Predictions of a model fitted to DFT (not simulated directly)

Task: estimate the ML-r2SCAN meta-GGA result for Co10AlB3 (space group Fm-3m).
Answer: Debye sound velocity vD 3.68 km s⁻¹

Task: estimate the ML-r2SCAN+rVV10 result for Cd1 Te4 Zn3 (space group I-42m, tetragonal).
Answer: Debye sound velocity vD 2.16 km s⁻¹

Task: estimate the ML-r2SCAN meta-GGA result for Cu1 Mn1 Zn4 (space group P6222, hexagonal).
Answer: Debye sound velocity vD 2.68 km s⁻¹

Task: estimate the ML-r2SCAN meta-GGA result for B1 Cu1 Ta1 (space group Cmcm, orthorhombic).
Answer: Debye sound velocity vD 3.81 km s⁻¹

Task: estimate the ML-r2SCAN meta-GGA result for Y6Zn18CoB2 (space group P-31m).
Answer: Debye sound velocity vD 2.58 km s⁻¹

Q: What does ML-r2SCAN meta-GGA give for Sc2 Se7 Y5 (space group Cmmm, orthorhombic)?
A: The Debye sound velocity vD is 2.87 km s⁻¹.

Q: What does ML-r2SCAN meta-GGA give for O5 Si2 (space group C2/m, monoclinic)?
A: The Debye sound velocity vD is 3.73 km s⁻¹.

Q: What does ML-r2SCAN meta-GGA give for CaSO3 (space group P21/m)?
A: The Debye sound velocity vD is 3.80 km s⁻¹.